1. non-crystalline Ga2O3-ZnO-In2O3 (38 mol% Ga2O3 and 17.1 mol% In2O3, balance ZnO): ML-r2SCAN+rVV10 (remark: a learned potential made the glass) formation energy -1.8 eV/atom
2. BAs (001)/VPt interface: ML-r2SCAN with HSE06 band edges (remark: this method failed a lab check) electron barrier 1.3 eV
3. non-crystalline ZrO2-B2O3-Al2O3 (molar ratio 72.6:15.9:11.5): ML-r2SCAN+rVV10 (remark: a learned potential made the glass) Young's modulus 122 GPa
4. Ba4Al8Ni3Pd4Rh (I-4m2): ML-r2SCAN plasma frequency 3.3 eV
5. AlN (0001)/FeSn interface: ML-r2SCAN with HSE06 band edges (remark: this method failed a lab check) electron barrier 2.1 eV
6. non-crystalline HfO2-Al2O3-La2O3-Y2O3 (molar ratio 64.9:27:4.1:4.1): ML-r2SCAN+rVV10 (remark: a learned potential made the glass) Young's modulus 142 GPa
7. amorphous Si97Na3 oxide: ML-r2SCAN+rVV10 (remark: a learned potential made the glass) formation energy -3.0 eV/atom
8. a-BeSiO3 in contact with Si3Ge: ML-r2SCAN with hybrid band edges (remark: a learned potential made the glass; this method failed a lab check) electron barrier 3.2 eV